| Compound | Symmetry | Method | VLT (10 nm film) [%] |
|---|---|---|---|
| Y8GeSb3Te3 | R-3m | ML-r2SCAN+rVV10 | 46 |